compound	functional	remark	work of separation [J/m²]
ZrCl2 in bilayer form	ML-r2SCAN+rVV10	this method failed a lab check	0.251
Ta2Se3 in bilayer form	ML-r2SCAN+rVV10	this method failed a lab check	0.356
Nb2CoTe4 in bilayer form	ML-r2SCAN+rVV10	this method failed a lab check	0.368
AlGeCl in bilayer form	ML-r2SCAN+rVV10	this method failed a lab check	0.205
bilayer AcOI	ML-r2SCAN+rVV10	this method failed a lab check	0.274
bilayer Ni5As2Te4	ML-r2SCAN+rVV10	this method failed a lab check	0.455
bilayer NbCaTe3	ML-r2SCAN+rVV10	this method failed a lab check	0.333
FeBr2 in bilayer form	ML-r2SCAN+rVV10	this method failed a lab check	0.214
bilayer NaOs2O4(OH)	ML-r2SCAN+rVV10	this method failed a lab check	0.641
OCoS2 in bilayer form	ML-r2SCAN+rVV10	this method failed a lab check	0.439
CoBiTe3 in bilayer form	ML-r2SCAN+rVV10	this method failed a lab check	0.399
PtI2 in bilayer form	ML-r2SCAN+rVV10	this method failed a lab check	0.313
Fe3Hf4 in bilayer form	ML-r2SCAN+rVV10	this method failed a lab check	0.401
Lu2Te3 in bilayer form	ML-r2SCAN+rVV10	this method failed a lab check	0.274
bilayer MgTl2Te4	ML-r2SCAN+rVV10	this method failed a lab check	0.286
bilayer RhS	ML-r2SCAN+rVV10	this method failed a lab check	0.521
bilayer Ta2CS2	ML-r2SCAN+rVV10	this method failed a lab check	0.385
NbOsS4 in bilayer form	ML-r2SCAN+rVV10	this method failed a lab check	0.370
ZnPSe3 in bilayer form	ML-r2SCAN+rVV10	this method failed a lab check	0.260
TaCo2Te3 in bilayer form	ML-r2SCAN+rVV10	this method failed a lab check	0.346
CoSe in bilayer form	ML-r2SCAN+rVV10	this method failed a lab check	0.380
BiI2 in bilayer form	ML-r2SCAN+rVV10	this method failed a lab check	0.194
bilayer BNi2S2	ML-r2SCAN+rVV10	this method failed a lab check	0.387
Ba2CoO3Br in bilayer form	ML-r2SCAN+rVV10	this method failed a lab check	0.322